# Predictions of a model fitted to DFT for known or invented materials (not first-principles results)

According to ML-r²SCAN+U, Y7Cu16MnO32 (No. 5) (T/K = 300) has a lattice thermal conductivity κ_pure of isotopically pure material of 8 W/mK. According to ML-r²SCAN+rVV10, Cu2ZnGeO4 (I-42m) has an isotope-pure κph at room temperature, averaged over directions (BTE, r2SCAN) of 5 W/mK. According to ML-r²SCAN+rVV10, radium telluride (No. 225) (temperature: 300) has an isotope-pure κph at room temperature, averaged over directions (BTE, r2SCAN) of 7 W/mK. According to ML-r²SCAN+rVV10, RbLiSnS2 (No. 12) has an isotope-pure κph at room temperature, averaged over directions (BTE, r2SCAN) of 1.2 W/mK. According to ML-r²SCAN+rVV10, CaSc2HgTeS4 (No. 122) has an isotope-pure κph at room temperature, averaged over directions (BTE, r2SCAN) of 1.2 W/mK. According to ML-r²SCAN, LaSm2AlWO9 (P1) (at 300 K) has a lattice thermal conductivity κ_pure of isotopically pure material of 2.9 W/mK. At the ML-r²SCAN level, LiBrO3 (No. 198) (T/K = 300) shows a lattice thermal conductivity κ_pure of isotopically pure material of 1.6 W/mK. At the ML-r²SCAN level, CrGeO3(OH) (No. 9) (temperature: 300) shows an isotope-pure κph at room temperature, averaged over directions (BTE, r2SCAN) of 29 W/mK. According to ML-r²SCAN+rVV10, AgCuAl2Te4 (No. 82) (temperature: 300) has an isotope-pure κph at room temperature, averaged over directions (BTE, r2SCAN) of 4 W/mK. According to ML-r²SCAN, Ta2Pd3S8 (Pbam) (at 300 K) has a lattice thermal conductivity κ_pure of isotopically pure material of 15 W/mK. At the ML-r²SCAN+rVV10 level, ordered Hg0.25Zn0.75Se0.75S0.25 (No. 160) (T/K = 300) shows a lattice thermal conductivity κ_pure of isotopically pure material of 2.7 W/mK. According to ML-r²SCAN+rVV10, BaSrMgAs2 (No. 36) (T/K = 300) has a lattice thermal conductivity κ_pure of isotopically pure material of 2.4 W/mK. According to ML-r²SCAN, Ag2InYO4 (P-3m1) has an isotope-pure κph at room temperature, averaged over directions (BTE, r2SCAN) of 14 W/mK. At the ML-r²SCAN+rVV10 level, Na3Al4Ge3Te3S8 (No. 51) (T/K = 300) shows a lattice thermal conductivity κ_pure of isotopically pure material of 2.3 W/mK. At the ML-r²SCAN level, calcium orthoarsenate (No. 167) (T/K = 300) shows a lattice thermal conductivity κ_pure of isotopically pure material of 1.4 W/mK. At the ML-r²SCAN level, AgTaMo2S6 (No. 36) (temperature: 300) shows an isotope-pure κph at room temperature, averaged over directions (BTE, r2SCAN) of 6 W/mK. At the ML-r²SCAN+rVV10 level, InSbS4 (No. 10) shows an isotope-pure κph at room temperature, averaged over directions (BTE, r2SCAN) of 8 W/mK. According to ML-r²SCAN, NaCeMg6S8 (No. 160) has an isotope-pure κph at room temperature, averaged over directions (BTE, r2SCAN) of 7 W/mK. At the ML-r²SCAN+U level, MnMgO3 (No. 161) (T/K = 300) shows a lattice thermal conductivity κ_pure of isotopically pure material of 26 W/mK. At the ML-r²SCAN level, Mn3ScO6 (No. 1) (T/K = 300) shows a lattice thermal conductivity κ_pure of isotopically pure material of 7 W/mK. According to ML-r²SCAN, AcTmO3 (No. 62) (T/K = 300) has a lattice thermal conductivity κ_pure of isotopically pure material of 2.7 W/mK. At the ML-r²SCAN+rVV10 level, ordered In0.5Al0.5Se (No. 2) shows an isotope-pure κph at room temperature, averaged over directions (BTE, r2SCAN) of 1.2 W/mK. According to ML-r²SCAN, LuMg4Ti24Fe2O39 (No. 88) (T/K = 300) has a lattice thermal conductivity κ_pure of isotopically pure material of 9 W/mK. At the ML-r²SCAN level, Sc3GaO6 (No. 36) shows an isotope-pure κph at room temperature, averaged over directions (BTE, r2SCAN) of 5 W/mK. According to ML-r²SCAN, CeTiO4 (No. 141) has an isotope-pure κph at room temperature, averaged over directions (BTE, r2SCAN) of 8 W/mK. At the ML-r²SCAN level, Li4BiCuO6 (No. 5) (T/K = 300) shows a lattice thermal conductivity κ_pure of isotopically pure material of 4 W/mK. According to ML-r²SCAN, Mg3Be3Cd6C2S40 (No. 186) has an isotope-pure κph at room temperature, averaged over directions (BTE, r2SCAN) of 0.7 W/mK. At the ML-r²SCAN+rVV10 level, TlIn2Ga2CuTe5 (No. 11) (T/K = 300) shows a lattice thermal conductivity κ_pure of isotopically pure material of 0.5 W/mK. At the ML-r²SCAN+U level, MgGa4Ni2O9 (P43) (at 300 K) shows a lattice thermal conductivity κ_pure of isotopically pure material of 28 W/mK. According to ML-r²SCAN, Na4LiTi2P9 (P1) (temperature: 300) has an isotope-pure κph at room temperature, averaged over directions (BTE, r2SCAN) of 1.1 W/mK. At the ML-r²SCAN level, ordered AlIn0.5Ga0.5Te3 (No. 9) shows an isotope-pure κph at room temperature, averaged over directions (BTE, r2SCAN) of 1.7 W/mK. According to ML-r²SCAN+rVV10, BaAl2Te4 (No. 82) (temperature: 300) has an isotope-pure κph at room temperature, averaged over directions (BTE, r2SCAN) of 1.0 W/mK.